## amorphous Lu77Ba23 oxide
ML-r2SCAN+rVV10 results
remark: a learned potential made the glass
elastic modulus (E): 86 GPa

## amorphous Ge16In33Se51
ML-r2SCAN+rVV10 results
remark: a learned potential made the glass
elastic modulus (E): 34.5 GPa

## amorphous W–Sn–Se (22 at.% W, 8 at.% Sn and 70 at.% Se)
ML-r2SCAN+rVV10 results
remark: a learned potential made the glass
elastic modulus (E): 28.3 GPa

## amorphous zirconium tantalum oxide (Ta/(Zr+Ta) = 0.25)
ML-r2SCAN+rVV10 results
remark: a learned potential made the glass
elastic modulus (E): 129 GPa

## amorphous Mg48Fe23Hf21Sn8 oxide
ML-r2SCAN+rVV10 results
remark: a learned potential made the glass
elastic modulus (E): 127 GPa

## amorphous tantalum titanium zirconium oxide (Ti/(Ta+Ti+Zr) = 0.38, Zr/(Ta+Ti+Zr) = 0.19)
ML-r2SCAN+rVV10 results
remark: a learned potential made the glass
elastic modulus (E): 107 GPa

## amorphous SiHfLuON (25.4 at.% Si, 8.7 at.% Hf, 2.2 at.% Lu, 47.7 at.% O and 15.9 at.% N)
ML-r2SCAN+rVV10 results
remark: a learned potential made the glass
elastic modulus (E): 112 GPa

## Fe–P glass (94 at.% Fe and 6 at.% P)
ML-r2SCAN meta-GGA results
remark: a learned potential made the glass; the modulus is about 15% above a fully relaxed glass's
elastic modulus (E): 146 GPa

## amorphous SiAlON (28.4 at.% Si, 11.1 at.% Al, 34.5 at.% O and 26 at.% N)
ML-r2SCAN+rVV10 results
remark: a learned potential made the glass
elastic modulus (E): 160 GPa

## amorphous Zr–Si–H (10 at.% Zr, 75 at.% Si and 15 at.% H, mass density 2.281 g cm⁻³)
ML-r2SCAN+rVV10 results
remark: a learned potential made the glass
elastic modulus (E): 105 GPa

## amorphous Pd56Zr15B29
ML-r2SCAN meta-GGA results
remark: a learned potential made the glass; the modulus is about 15% above a fully relaxed glass's
elastic modulus (E): 115 GPa

## amorphous As46Te44S10
ML-r2SCAN+rVV10 results
remark: a learned potential made the glass
elastic modulus (E): 19.5 GPa

## amorphous W46Mg30Sc17Ga7 oxide
ML-r2SCAN+rVV10 results
remark: a learned potential made the glass
elastic modulus (E): 66 GPa

## amorphous Si41La36Sn23 oxynitride with 6% N
ML-r2SCAN+rVV10 results
remark: a learned potential made the glass
elastic modulus (E): 85 GPa

## amorphous silicon lithium tantalum barium oxide (Li/(Si+Li+Ta+Ba) = 0.21, Ta/(Si+Li+Ta+Ba) = 0.14, Ba/(Si+Li+Ta+Ba) = 0.08)
ML-r2SCAN+rVV10 results
remark: a learned potential made the glass
elastic modulus (E): 64 GPa

## amorphous Ti–C–O–H (7 at.% Ti, 73 at.% C, 4 at.% O and 16 at.% H, mass density 2.649 g cm⁻³)
ML-r2SCAN+rVV10 results
remark: a learned potential made the glass
elastic modulus (E): 378 GPa

## amorphous tellurium boron oxide (B/(Te+B) = 0.34)
ML-r2SCAN+rVV10 results
remark: a learned potential made the glass
elastic modulus (E): 46.2 GPa

## Fe–Co–P glass (86 at.% Fe, 4 at.% Co and 10 at.% P)
ML-r2SCAN meta-GGA results
remark: a learned potential made the glass; the modulus is about 15% above a fully relaxed glass's
elastic modulus (E): 146 GPa

## amorphous silicon calcium germanium oxide (Ca/(Si+Ca+Ge) = 0.38, Ge/(Si+Ca+Ge) = 0.09)
ML-r2SCAN+rVV10 results
remark: a learned potential made the glass
elastic modulus (E): 69 GPa

## amorphous zirconium yttrium lanthanum oxide (Y/(Zr+Y+La) = 0.08, La/(Zr+Y+La) = 0.08)
ML-r2SCAN+rVV10 results
remark: a learned potential made the glass
elastic modulus (E): 132 GPa

## amorphous V80W20 oxide
ML-r2SCAN+rVV10 results
remark: a learned potential made the glass
elastic modulus (E): 49.7 GPa

## amorphous Ta–B (28 at.% Ta and 72 at.% B, mass density 2.618 g cm⁻³)
ML-r2SCAN+rVV10 results
remark: a learned potential made the glass
elastic modulus (E): 371 GPa

## amorphous silicon calcium bismuth oxide (Ca/(Si+Ca+Bi) = 0.18, Bi/(Si+Ca+Bi) = 0.15)
ML-r2SCAN+rVV10 results
remark: a learned potential made the glass
elastic modulus (E): 62 GPa

## amorphous indium silicon magnesium oxide (Si/(In+Si+Mg) = 0.37, Mg/(In+Si+Mg) = 0.11)
ML-r2SCAN+rVV10 results
remark: a learned potential made the glass
elastic modulus (E): 94 GPa

## amorphous B84Ge16 oxide
ML-r2SCAN+rVV10 results
remark: a learned potential made the glass
elastic modulus (E): 30.3 GPa

## amorphous LuAlON (21.1 at.% Lu, 20.3 at.% Al, 51.6 at.% O and 7 at.% N)
ML-r2SCAN+rVV10 results
remark: a learned potential made the glass
elastic modulus (E): 131 GPa

## amorphous hafnium boron lithium oxide (B/(Hf+B+Li) = 0.21, Li/(Hf+B+Li) = 0.17)
ML-r2SCAN+rVV10 results
remark: a learned potential made the glass
elastic modulus (E): 121 GPa

## amorphous Si58Na36K6 oxide
ML-r2SCAN+rVV10 results
remark: a learned potential made the glass
elastic modulus (E): 47.2 GPa

## amorphous Nb–C (36 at.% Nb and 64 at.% C, mass density 2.718 g cm⁻³)
ML-r2SCAN+rVV10 results
remark: a learned potential made the glass
elastic modulus (E): 315 GPa

## amorphous SiAlHfON (20.3 at.% Si, 13.4 at.% Al, 6.9 at.% Hf, 29.7 at.% O and 29.7 at.% N)
ML-r2SCAN+rVV10 results
remark: a learned potential made the glass
elastic modulus (E): 170 GPa

## amorphous tantalum hafnium zinc indium oxide (Hf/(Ta+Hf+Zn+In) = 0.22, Zn/(Ta+Hf+Zn+In) = 0.15, In/(Ta+Hf+Zn+In) = 0.11)
ML-r2SCAN+rVV10 results
remark: a learned potential made the glass
elastic modulus (E): 107 GPa

## amorphous Si<sub>0.033</sub>B<sub>0.633</sub>N<sub>0.333</sub>:H (10 at.% H, mass density 2.475 g cm⁻³)
ML-r2SCAN+rVV10 results
remark: a learned potential made the glass
elastic modulus (E): 292 GPa